Rough figures, taken from calculations and perturbed at random

We ran approximate r2SCAN on Al_Si–V_Si pair carrying total charge -2 in SiC (4H, unpaired electrons: 3) (remark: The lowest form has the vacancy as far from the guest as the definition allows, so they may repel, and be kept together only by the definition; If the spin changes on the way, to 1 unpaired electrons, the barrier in r2SCAN could be as low as 3.64 eV) and found that its migration barrier (within the (0 0 1) plane) is 4 eV.
We ran approximate HSE06 on a complex of C at an O site and a H interstitial in β-Ga2O3 (remark: C_O–H_i(+5) may not be converged; the host may rearrange around C_O–H_i(+5)) and found that its binding energy (positive if they attract) (C_O(+4) + H_i(+1) → C_O–H_i(+5)) is -1.1 eV.
When S substituting for O and C occupying one O site side by side in monoclinic HfO2 in P21/c is calculated with approximate HSE06 (remark: a level of C_O–S_O may be missing), the binding energy when E_F lies at the conduction band's bottom is 0.31 eV.
When a single Zr vacancy adjacent to Si substituting for Hf in Hf0.5Zr0.5O2 in hafnia's polar orthorhombic form, with Hf and Zr in alternate (001) planes is calculated with approximate HSE06 (remark: the host may rearrange around Si_Hf–v_Zr(-1); Si_Hf–v_Zr(-4) may not be converged; Si_Hf–v_Zr can rearrange into a lower defect), the transition level above valence band (-1/-4) is 1.81 eV.
We ran approximate HSE06 on the Mg_Al-V_N complex in 2H-AlN and found that its transition level above valence band (-1/-2) is 5.82 eV.
When one S atom in place of a host C atom with a single C interstitial as its nearest neighbour in C in Fd-3m is calculated with approximate HSE06 (remark: the host may rearrange around S_C–C_i(0)), the binding energy (positive if they attract) (S_C(0) + C_i(0) → S_C–C_i(0)) is 5.94 eV.
We ran approximate HSE06 on C at a site normally held by Ga adjacent to B at a site normally held by Ga in alpha-GaN and found that its binding energy (positive if they attract) (between neutral defects) is 0.41 eV.
When a complex of fluorine replacing an oxygen atom and a hydrogen interstitial in baddeleyite (ZrO2) is calculated with approximate HSE06, the ε(+2/0) above the valence band maximum is 3.44 eV.